Machine-learning estimates, not calculations

the Hf3Si2 (100) [P4/mbm]/BaNbO3 (100) [Pm-3m] interface was studied in estimated r2SCAN+rVV10, where its work of separation W_sep equals 2.36 J/m^2.
Within estimated r2SCAN+rVV10, the NiSi (011) [Pnma]/Pm (0001) [P63/mmc] interface is found to have a work of separation W_sep of 3.52 J/m^2.
the FeRh (110) [Pm-3m]/V2GaC (0001) [P63/mmc] interface was studied in estimated r2SCAN+rVV10, where its work of separation W_sep equals 4.79 J/m^2.
the YbPd (110) [Pm-3m]/P2O5 (100) [Pnma] interface was studied in estimated r2SCAN+rVV10 (remark: this method failed a lab check: work of separation), where its work of separation W_sep equals 0.97 J/m^2.
the CaSO4 (001) [Cmcm]/KHoS2 (0001) [R-3m] interface was studied in estimated r2SCAN+rVV10, where its work of separation W_sep equals 0.23 J/m^2.
Within estimated r2SCAN+rVV10, the Sr2Ge (100) [Pnma]/ScBO3 (10-11) [R-3c] interface is found to have a work of separation W_sep of 1 J/m^2.
Within estimated r2SCAN+rVV10, C2/m TaSb2(10-1) on Fd-3m PrPt2(111) is found to have a work of separation W_sep of 2.28 J/m^2.
the Y2C3 (110) [I-43d]/Zr5Te6 (10-11) [P-3m1] interface was studied in estimated r2SCAN+rVV10, where its work of separation W_sep equals 1.41 J/m^2.
Within estimated r2SCAN+rVV10, the CdS (11-20) [P63mc]/Ca4P2O (001) [I4/mmm] interface is found to have a work of separation W_sep of 0.75 J/m^2.
Within estimated r2SCAN+rVV10, the Si2CN4 (100) [Aea2]/MgWO4 (010) [P2/c] interface is found to have a work of separation W_sep of 1.39 J/m^2.
Within estimated r2SCAN+rVV10, Pm-3m ScPd3(111) on P63/mmc Al5C3N(0001) (remark: this method failed a lab check: work of separation) is found to have a work of separation W_sep of 1.86 J/m^2.
P63mc MoN(10-10) on F-43m CdSe(100) was studied in estimated r2SCAN+rVV10 (remark: this method failed a lab check: work of separation), where its work of separation W_sep equals 1.25 J/m^2.